## InCuHg2PbSe6 (space group Cm), (110) surface
ML-r2SCAN+rVV10 results
surface energy γ: 0.35 J/m2

## KTlSnSe5 (space group I4/mcm, #140), (100)-oriented surface
ML-r2SCAN+rVV10 results
surface energy γ: 0.27 J/m2

## TaReB4 (space group P-6m2), (11-20) surface
ML-r2SCAN results
surface energy γ: 3.37 J/m2

## MnCO2 (space group P1, #1), (101)-oriented surface
ML-r2SCAN+U results
surface energy γ: 0.43 J/m2